These calculated values have been blurred a little, so none is exact

approximate HSE06 gives a defect pair of a C atom occupying an Al lattice site and an O interstitial in sapphire (aluminium oxide) (remark: some electrons of C_Al–O_i(-5) may be the host's own; C_Al–O_i(-5) may not be converged; the host may rearrange around C_Al(-3)) a binding energy E_b (C_{Al}³⁻ + Oᵢ²⁻ -> (C_{Al}–Oᵢ)⁵⁻, energy released on pairing) of -0.03 eV.

approximate HSE06 predicts that a defect pair of an O atom occupying a C lattice site and an interstitial F atom in 4H-silicon carbide has a binding energy E_b (neutral defects, energy released on pairing) of 4.66 eV.

approximate HSE06 gives a defect pair of a W atom occupying a Hf lattice site and a vacant Hf site in ordered Hf₀.₅Zr₀.₅O₂ (space group No. 7) (ordered mixed crystal) (remark: W_Hf–v_Hf(-5) may not be converged; W_Hf–v_Hf can rearrange into a lower defect; v_Hf can rearrange into a lower defect; a level of W_Hf–v_Hf may be missing) a binding energy E_b (W_{Hf}⁻ + Va_{Hf}⁴⁻ -> (W_{Hf}–Va_{Hf})⁵⁻, energy released on pairing) of -0.56 eV.

approximate HSE06 predicts that a defect pair of an In atom occupying a Ga lattice site and a Te atom occupying an As lattice site in cubic gallium(III) arsenide has a binding energy E_b (In_{Ga}⁰ + Te_{As}⁺ -> (In_{Ga}–Te_{As})⁺, energy released on pairing) of 0.18 eV.

approximate HSE06 predicts that N on O's site next to a vacancy of Mg in MgO (space group Fm-3m) (remark: N_O–v_Mg(+5) may not be converged; N_O–v_Mg can rearrange into a lower defect; N_O(+4) may not be converged) has a binding energy E_b (Fermi level at the valence band maximum, energy released on pairing) of 5.27 eV.

approximate HSE06 predicts that Zn on Ga's site next to a vacancy of Ga in InGaZnO4 (space group P2/m) (an ordered alloy) (remark: the host may rearrange around Zn_Ga–v_Ga(0); the host may rearrange around v_Ga(0); v_Ga can rearrange into a lower defect) has a binding energy E_b (Zn_{Ga}⁰ + Va_{Ga}⁰ -> (Zn_{Ga}–Va_{Ga})⁰, energy released on pairing) of 1.28 eV.

approximate HSE06 gives Ta on Hf's site next to Zr on Hf's site in HfO2 (space group Pca21) a binding energy E_b (neutral defects, energy released on pairing) of 0.18 eV.

approximate HSE06 gives a defect pair of a Ca atom occupying a Ga lattice site and a Zn atom occupying a Ga lattice site in wurtzite gallium(III) nitride (space group No. 186) (remark: the host may rearrange around Ca_Ga–Zn_Ga(+1)) a binding energy E_b (Fermi level at the valence band maximum, energy released on pairing) of 0.99 eV.

approximate HSE06 gives S on O's site next to a vacancy of Zn in wurtzite ZnO (space group P63mc) (remark: S_O–v_Zn can rearrange into a lower defect) a binding energy E_b (S_{O}⁰ + Va_{Zn}⁰ -> (S_{O}–Va_{Zn})⁰, energy released on pairing) of 1.97 eV.

approximate HSE06 predicts that a defect pair of a Li atom occupying a Ga lattice site and a Sn atom occupying a Ga lattice site in monoclinic gallia has a binding energy E_b (Li_{Ga}⁰ + Sn_{Ga}⁺ -> (Li_{Ga}–Sn_{Ga})⁺, energy released on pairing) of 0.66 eV.

approximate HSE06 gives B on N's site next to Mg on B's site in h-BN (space group P63/mmc) a binding energy E_b (B_{N}⁰ + Mg_{B}⁺ -> (B_{N}–Mg_{B})⁺, energy released on pairing) of 5.37 eV.

approximate HSE06 gives a defect pair of a Hf atom occupying a Ge lattice site and a Si atom occupying a Ge lattice site in alpha-quartz germanium oxide a binding energy E_b (Fermi level at the host's own trapped hole's level, energy released on pairing) of -0.13 eV.

approximate HSE06 predicts that a defect pair of a Te atom occupying a P lattice site and an interstitial H atom in zinc-blende gallium(III) phosphide has a binding energy E_b (neutral defects, energy released on pairing) of 2.34 eV.

approximate HSE06 gives a defect pair of a C atom occupying an O lattice site and a La atom occupying a Zr lattice site in monoclinic zirconium oxide (space group No. 14) (remark: the host may rearrange around C_O(+4)) a binding energy E_b (C_{O}⁴⁺ + La_{Zr}⁻ -> (C_{O}–La_{Zr})³⁺, energy released on pairing) of 1.21 eV.

approximate HSE06 gives an oxygen–zirconium divacancy in zircon (ZrSiO₄) (remark: v_Zr(-4) may not be converged) a binding energy E_b (Va_{O}²⁺ + Va_{Zr}⁴⁻ -> (Va_{O}–Va_{Zr})²⁻, energy released on pairing) of 3.28 eV.

approximate HSE06 predicts that a defect pair of an O atom occupying a N lattice site and a vacant Al site in w-aluminum nitride (remark: v_Al can rearrange into a lower defect) has a binding energy E_b (neutral defects, energy released on pairing) of 5.08 eV.

approximate HSE06 predicts that a defect pair of a B atom occupying a Be lattice site and a Li atom occupying a Be lattice site in alpha-beryllia has a binding energy E_b (B_{Be}⁺ + Li_{Be}⁻ -> (B_{Be}–Li_{Be})⁰, energy released on pairing) of 1.21 eV.

approximate HSE06 predicts that a defect pair of a Cl atom occupying an O lattice site and a Zn atom occupying a Cu lattice site in cuprite (dicopper oxide) (remark: Cl_O–Zn_Cu(+2) is lower with its parts further apart) has a binding energy E_b (Fermi level at the valence band maximum, energy released on pairing) of -0.83 eV.

approximate HSE06 gives a defect pair of a F atom occupying an O lattice site and a N atom occupying an O lattice site in low quartz (silicon dioxide) (remark: F_O–N_O(0) has rearranged away from the named sites) a binding energy E_b (F_{O}⁺ + N_{O}⁻ -> (F_{O}–N_{O})⁰, energy released on pairing) of 3.42 eV.

approximate HSE06 predicts that a defect pair of a Zr atom occupying a La lattice site and a vacant O site in hexagonal lanthanum(III) oxide (space group No. 164) (remark: a level of v_O(-1) may be missing) has a binding energy E_b (Zr_{La}⁻ + Va_{O}⁻ -> (Zr_{La}–Va_{O})²⁻, energy released on pairing) of 0.3 eV.

approximate HSE06 gives a defect pair of a substitutional Ga atom and an interstitial F atom in diamond-cubic germanium (space group No. 227) a binding energy E_b (neutral defects, energy released on pairing) of 0.44 eV.

approximate HSE06 gives a defect pair of a C atom occupying a Si lattice site and a Ge atom occupying a Si lattice site in β-silicon nitride (remark: the host may rearrange around C_Si–Ge_Si(-4); some electrons of C_Si–Ge_Si(-4) may be the host's own; C_Si–Ge_Si(-4) may not be converged) a binding energy E_b (C_{Si}²⁻ + Ge_{Si}²⁻ -> (C_{Si}–Ge_{Si})⁴⁻, energy released on pairing) of -0.3 eV.

approximate HSE06 predicts that a defect pair of a N atom occupying an O lattice site and an Y atom occupying a Hf lattice site in hafnium orthosilicate (space group No. 141) has a binding energy E_b (neutral defects, energy released on pairing) of 1.82 eV.

approximate HSE06 predicts that F on O's site next to F on O's site in rutile SnO2 (space group P42/mnm) has a binding energy E_b (F_{O}⁺ + F_{O}⁺ -> (F_{O}–F_{O})²⁺, energy released on pairing) of 0.12 eV.